{"compound": "BaMgAsF", "space_group": "P4/nmm", "system": "C on As's site", "method": "ML-hybrid DFT (HSE06)", "remark": "further charges may be stable", "transition level above valence band (+1/0) [eV]": 0.22}